| Compound | Space group | Case | Functional | Remark | Result |
|---|---|---|---|---|---|
| Ge₀.₈₁₂₅Si₀.₁₈₇₅/Si₀.₅Ge₀.₄₃₇₅Sn₀.₀₆₂₅ heterojunction, pseudomorphic on Si(001) | - | - | ML-HSE06+SOC | this method failed a lab check | valence band step from Si₀.₅Ge₀.₄₃₇₅Sn₀.₀₆₂₅ to Si₀.₁₈₇₅Ge₀.₈₁₂₅ 0.18 eV |
| R-3m CsICl2(01-12) on I4/mmm Ba2ZrS4(001) | - | - | ML-r²SCAN+rVV10 with HSE06 band edges | - | valence band step from Ba₂ZrS₄ to CsICl₂ -1.46 eV |
| amorphous Zr51Y33Hf16 oxide | - | - | ML-r2SCAN | a learned potential made the glass | static relative permittivity εr 21.8 |
| CrRh₅As | No. 123 | - | ML-r2SCAN | - | plasma frequency 4.63 eV |
| Al₉In₃Ir₂S(110) | No. 221 | - | ML-r2SCAN | - | work function φ 4.13 eV |
| IrSi on AlGaN2(10-10) | - | - | ML-r²SCAN with HSE06 band edges | this method failed a lab check | Schottky barrier Φn 1.71 eV |
| a-CaBiOx (Ca:Bi = 66:34) | - | - | ML-r²SCAN+rVV10 | a learned potential made the glass | Young's modulus 54 GPa |
| Au3ScO6 | P-1 | Cl on O's site | ML-DD-RSH-CAM | further charges may be stable | (1+/0) donor level above the valence band 2.18 eV |
| ZrIn₅Ir₃Pd₃ | No. 139 | - | ML-r2SCAN | - | formation energy from the elements -0.47 eV atom⁻¹ |
| ordered Ba₀.₅Sr₀.₅Y₂CuO₅ | No. 26 | - | ML-r2SCAN | - | predicted Eg 1.63 eV |
| Mg2ZrPb4S8 | R3 | - | ML-r2SCAN | - | high-frequency dielectric constant ε∞ 8.6 |
| Zn₃Mo₂TeO₁₂(010) | No. 13 | - | ML-r2SCAN | - | specific surface energy 0.47 J/m^2 |
| 4H-SiC(0001) covered by ScCo | - | - | ML-r²SCAN with HSE06 band edges | this method failed a lab check | Schottky barrier Φn 1.26 eV |
| perovskite DyMnO₃ | - | - | ML-r²SCAN+U | - | bulk modulus 180 GPa |
| Mg₂BeS₃ | No. 9 | - | ML-r²SCAN+rVV10, without spin-orbit coupling, over all directions | - | electron effective mass 0.43 m₀ |
| Ba3YCu4O8 | P4/mmm | (112) surface | ML-r2SCAN | - | specific surface energy 0.90 J/m^2 |
| Rh₅Ag₃ | No. 55 | neutral missing Rh atom, Rh-rich chemical potentials | ML-r2SCAN | - | E_f 0.89 eV |
| ZnAs₂Cl₂ | No. 51 | - | ML-r²SCAN+rVV10 | without LO-TO splitting | maximum zone-center phonon frequency (no LO-TO splitting) 345 cm-1 |
| La₂CoB₁₀ | No. 55 | Co_B–B_Co double antisite, charge: 0 | ML-r2SCAN | - | E_f (close antisite pair) 2.86 eV |
| amorphous Si88H7C5 at 2.215 g/cm³ | - | - | ML-r²SCAN+rVV10 | a learned potential made the glass | Young's modulus 109 GPa |
| ML GaTe on a TiSe₂ electrode | - | - | ML-r²SCAN+rVV10 | - | unrelaxed work of separation W_sep 0.25 J/m^2 |
| Sn₅Te₄I(001) | No. 87 | - | ML-r²SCAN+rVV10 | - | work function φ 4.23 eV |
| Ba₂PdO₃(100) | No. 71 | from the bulk band edges | ML-r2SCAN | - | ionization potential 2.58 eV |
| Ag14NiZn | P-6m2 | - | ML-r2SCAN | - | plasma frequency 6.54 eV |
| HfTa8Pt8AuAl9 | P31m | - | ML-r2SCAN | - | shear modulus G 90 GPa |
| Ca2Zr3Co6Cu | P-3m1 | (10-12) surface | ML-RPBE | - | RPBE adsorption energy of OH -1.72 eV |
| SbPtGe | No. 62 | - | ML-r2SCAN | - | plasma frequency 3.93 eV |
| AlGa₂Pt₃Au₃ | No. 139 | - | ML-r2SCAN | - | bulk modulus 165 GPa |
| ZrTi₂Ga | No. 123 | - | ML-r2SCAN | - | predicted Eg 0.00 eV |
| NaSrBiSe3 | C2/m | - | ML-r2SCAN | - | optical dielectric constant calculated with r2SCAN 7.52 |
| BaCr2S4 | Pmmn | - | ML-HSE06 | - | predicted Eg 2.53 eV |
| Ni₂P | No. 36 | - | ML-LDA | - | formation energy from the elements -0.57 eV atom⁻¹ |